Cl9HoNa3PZn3 in #164 was studied in ML-r²SCAN+rVV10, where its vibrational free energy (200 K) equals 2 meV/atom.